| Compound | Symmetry | Case | Method | Ionization energy [eV] |
|---|---|---|---|---|
| K3Ta3Ge5Te2S15 | P-1, no. 2 | (101) surface plane, from the bulk band edges | ML-DFT-r2SCAN | 5.19 |
| ScGa3S6 | P21/m, no. 11 | (001) surface plane, from the bulk band edges | ML-r2SCAN+rVV10 | 6.39 |